TaIr2Se2 in Pnma, #62 was studied in ML-HSE06, where its predicted band gap equals 0.00 eV. CsAsTeO6 in Imma, #74 was studied in ML-GW (G0W0@r2SCAN), where its predicted band gap equals 2.94 eV. TmVO4 in I-43d was studied in ML-HSE06 (remark: 4f levels left out), where its predicted band gap equals 4.57 eV. KZnSnF7 in F-43m, #216 was studied in ML-HSE06, where its predicted band gap equals 6.32 eV. Within ML-HSE06, GaSbO4 in P-421m, #113 is found to have a predicted band gap of 3.06 eV. Within ML-GW (G0W0@r2SCAN), Mg8Cd4Te3Se3O6 in I-42m, #121 is found to have a predicted band gap of 2.23 eV. Sr2LaNb3O11 in Pn-3, #201 was studied in ML-PBE0, where its predicted band gap equals 4.99 eV. Within ML-HSE06, CaMgGe2Te6 in C2/c, #15 is found to have a predicted band gap of 0.97 eV. Li3SrCuS3 in R3m was studied in ML-HSE06+D3, where its predicted band gap equals 3.02 eV. Within ML-G0W0 with spin-orbit coupling, CoBeTe2 in I-42d, #122 is found to have a predicted band gap of 1.64 eV. Within ML-HSE06, Ra2P2S6 in P31m, #157 is found to have a predicted band gap of 3.37 eV. Within ML-HSE06, Si14H22CoN4O12 in P-1 is found to have a predicted band gap of 4.66 eV.